Estimated by a model fitted to DFT

4H-silicon carbide in #186, defect pair of a Mg-on-C substitution and a N-on-C substitution / ML-HSE06 / Eb (positive means attraction) for EF at the VBM: -0.4 eV
low quartz (silica), defect pair of an I-on-O substitution and a Sn-on-Si substitution / ML-predicted HSE06 / Eb (positive means attraction) for (I_O–Sn_Si)⁰ formed from I_O⁰ + Sn_Si⁰: 1.93 eV
orthorhombic hafnium oxide in #29, defect pair of a F-on-O substitution and a La-on-Hf substitution / ML-predicted HSE06 / Eb (positive means attraction) for (F_O–La_Hf)⁰ formed from F_O¹⁺ + La_Hf¹⁻: 0.44 eV
α-germanium, defect pair of a substitutional As impurity and Li at an interstitial site / ML-predicted HSE06 / Eb (positive means attraction) for (As_Ge–Li_i)²⁺ formed from As_Ge¹⁺ + Li_i¹⁺: -0.33 eV
diamond cubic silicon, defect pair of a substitutional Ge impurity and a substitutional P impurity / estimated HSE06 / Eb (positive means attraction) for neutral defects: -0.01 eV
wurtzite gallium nitride, defect pair of a Ca-on-Ga substitution and Cu at an interstitial site / ML-HSE06 / Eb (positive means attraction) for (Ca_Ga–Cu_i)¹⁺ formed from Ca_Ga¹⁻ + Cu_i²⁺: 1.43 eV
baddeleyite (zirconia), defect pair of an Al-on-Zr substitution and a W-on-Zr substitution / ML-estimated HSE06 / Eb (positive means attraction) for EF at the CBM: -0.07 eV
alpha-alumina in #167, defect pair of an Al monovacancy and Cu at an interstitial site / ML-predicted HSE06 / Eb (positive means attraction) for (V_Al–Cu_i)¹⁻ formed from V_Al³⁻ + Cu_i²⁺: 4.11 eV
bixbyite indium oxide in #206, defect pair of an As-on-In substitution and F at an interstitial site / estimated HSE06 / Eb (positive means attraction) for EF at midgap: 1.03 eV
zinc-blende gallium arsenide, defect pair of a Te-on-As substitution and a Zr-on-Ga substitution / ML-predicted HSE06 / Eb (positive means attraction) for (Te_As–Zr_Ga)⁰ formed from Te_As¹⁺ + Zr_Ga¹⁺ + 2 e⁻: -0.04 eV
beta-silicon nitride in #176, defect pair of a N monovacancy and Fe at an interstitial site / ML-predicted HSE06 / Eb (positive means attraction) for (V_N–Fe_i)³⁻ formed from V_N³⁻ + Fe_i⁰: 2.82 eV